| compound | symmetry | method | result |
|---|---|---|---|
| ZnAs₂(CN)₄ | C2/c, No. 15 | ML-HSE06 | high-frequency relative permittivity 3.18 |
| K₄ZrTe₄ | C2, No. 5 | ML-r2SCAN | clamped-ion permittivity ε∞ computed with the r2SCAN functional 3.99 |
| Ba₂Mg₂CoO₉ | P1̄, No. 2 | ML-r2SCAN+U and HSE06 | high-frequency relative permittivity 3.94 |
| Ca₂Pb₃O₈ | P6₃mc, No. 186 | ML-HSE06 | high-frequency relative permittivity 4.06 |
| Li₂MgO₂ | P6₃/mmc, No. 194 | ML-HSE06 | high-frequency relative permittivity 2.75 |
| Tl₃GaF₆ | Pm3̄, No. 200 | ML-HSE06 | high-frequency relative permittivity 3.08 |
| LaWO4 | Cmmm | ML-HSE06 | high-frequency relative permittivity 4.69 |
| TlNaLi6S4 | P-3m1 | ML-r2SCAN | clamped-ion permittivity ε∞ computed with the r2SCAN functional 4.59 |
| Bi3ScO6 | R-3 | ML-r2SCAN | high-frequency relative permittivity 5.44 |
| SrCr2O4 | P-42m | ML-r2SCAN+U and HSE06 | high-frequency relative permittivity 3.98 |
| Cr₂Se₄O₁₁ | P2₁/c, No. 14 | ML-HSE06 | high-frequency relative permittivity 3.57 |
| PbNiF₆ | R3̄, No. 148 | ML-HSE06 | high-frequency relative permittivity 2.61 |
| Ba9Ra3Sr4Sn8O24 | P-3m1 | ML-r2SCAN | high-frequency relative permittivity 4.56 |
| K₂PbNpS₄ | C2/c, No. 15 | ML-r2SCAN | high-frequency relative permittivity 5.85 |
| Sr3ZrO5 | P-6m2 | ML-r2SCAN | high-frequency relative permittivity 3.70 |
| ZrZn3Si2Au4S11 | R-3m | ML-r2SCAN | clamped-ion permittivity ε∞ computed with the r2SCAN functional 6.69 |
| CaGaNbO₅ | C2/c, No. 15 | ML-HSE06, on the structure from r2SCAN0 | ε∞ (HSE06) 3.94 |
| BaZnOTe | R3m, No. 160 | ML-HSE06 | high-frequency relative permittivity 5.24 |
| (O₂)GeF₅ | C2, No. 5 | ML-r2SCAN+rVV10 and HSE06 | high-frequency relative permittivity 2.41 |
| BaSrFeN₂ | C2/m, No. 12 | ML-HSE06 | high-frequency relative permittivity 6.29 |
| Na3Mn(GeO3)(PO4) | P42/mmc | ML-HSE06 | high-frequency relative permittivity 2.63 |
| Hf4SiGe7N16 | Ia-3 | ML-r2SCAN | high-frequency relative permittivity 6.89 |
| FeZr₂F₁₁ | Ibam, No. 72 | ML-HSE06 | high-frequency relative permittivity 2.45 |
| CaTiSb₂O₆ | P1, No. 1 | ML-HSE06 | high-frequency relative permittivity 4.35 |
| NaLi₂In₂GaS₆ | I4̄2d, No. 122 | ML-r2SCAN | clamped-ion permittivity ε∞ computed with the r2SCAN functional 4.41 |
| Mg₃ScRhO₆ | R3̄c, No. 167 | ML-HSE06 | high-frequency relative permittivity 4.07 |
| KFe₂CuTe₂Se₂ | C2/c, No. 15 | ML-r2SCAN+U and HSE06 | high-frequency relative permittivity 7.94 |
| (VO)₂Cl₄·3H₂O | C2/c, No. 15 | ML-HSE06 | high-frequency relative permittivity 2.90 |
| Na₂CdOF₂ | I4/mmm, No. 139 | ML-r2SCAN | clamped-ion permittivity ε∞ computed with the r2SCAN functional 2.82 |
| potassium tetrahydridozincate | Pnma, No. 62 | ML-r2SCAN | high-frequency relative permittivity 2.86 |
| Ra₂NdY₆BiO₁₅ | P2₁/c, No. 14 | ML-HSE06 | high-frequency relative permittivity 3.94 |
| Al₆FeTe₆IrSe₄ | C2/c, No. 15 | ML-r2SCAN | high-frequency relative permittivity 7.98 |